| compound | theory | remark | material density [g/cm^3] |
|---|---|---|---|
| amorphous Si–Y–La–O–N (30.7 at.% Si, 4.5 at.% Y, 2.6 at.% La, 42.3 at.% O and 19.9 at.% N) | ML-r2SCAN+rVV10 | a learned potential made the glass | 3.3 |
| amorphous Zn38Ga32In30 oxide | ML-r2SCAN+rVV10 | a learned potential made the glass | 5.9 |
| amorphous Si<sub>29.3</sub>Sr<sub>6</sub>O<sub>64.7</sub> | ML-r2SCAN+rVV10 | a learned potential made the glass | 2.7 |
| amorphous Hf<sub>20.7</sub>Al<sub>13.1</sub>Mg<sub>2.5</sub>O<sub>63.6</sub> | ML-r2SCAN+rVV10 | a learned potential made the glass | 7.3 |
| amorphous Si–Al–Ta–O–N (28.5 at.% Si, 7.7 at.% Al, 2.3 at.% Ta, 35.6 at.% O and 25.8 at.% N) | ML-r2SCAN+rVV10 | a learned potential made the glass | 3.2 |
| amorphous Al38Hf33Si29 oxynitride with 20% N | ML-r2SCAN+rVV10 | a learned potential made the glass | 5.4 |
| amorphous In<sub>18</sub>Sn<sub>16.5</sub>Al<sub>2.2</sub>O<sub>63.3</sub> | ML-r2SCAN+rVV10 | a learned potential made the glass | 6.6 |
| amorphous Ge<sub>17.5</sub>Mg<sub>9.1</sub>Ta<sub>8.4</sub>O<sub>65</sub> | ML-r2SCAN+rVV10 | a learned potential made the glass | 5.2 |
| amorphous Sr–Al–O–N (39.5 at.% Sr, 13.2 at.% Al, 23.2 at.% O and 24.1 at.% N) | ML-r2SCAN+rVV10 | a learned potential made the glass | 4.1 |
| amorphous Si<sub>28</sub>Zr<sub>3.4</sub>B<sub>2.4</sub>O<sub>66.3</sub> | ML-r2SCAN+rVV10 | a learned potential made the glass | 2.4 |
| amorphous CoAlP (atomic ratio Co:Al:P = 81:3:16) | ML-DFT (r2SCAN) | a learned potential made the glass | 8.1 |
| amorphous Ta<sub>16.2</sub>Bi<sub>6</sub>W<sub>5.1</sub>Zr<sub>2.7</sub>O<sub>70.1</sub> | ML-r2SCAN+rVV10 | a learned potential made the glass | 7.3 |